Ru2Se3S (space group P3m1), S and Se on each other's sites, charge: 0 by ML-r2SCAN+rVV10 => close anti-site pair energy -0.03 eV
Sr2Pd2Pb (space group P4/mbm), Pb and Pd on each other's sites, charge: 0 by ML-r2SCAN => close anti-site pair energy 1.00 eV
Li₃AlCd₂Ga₂S₈ (space group R3), lithium–cadmium anti-site defect pair, charge: 0 by ML-r2SCAN+rVV10 => close anti-site pair energy 0.44 eV
LiInTe₂ (lithium indium telluride) (space group I4̄2d), lithium–indium anti-site defect pair, charge: 0 by ML-r2SCAN+rVV10 => close anti-site pair energy 0.97 eV